Approximate values from a learned model for known or invented materials (not first-principles results):

compound; space group; theory; optical dielectric constant
orthorhombic FeBaCsO3; No. 64; ML-HSE06 hybrid DFT; 3.5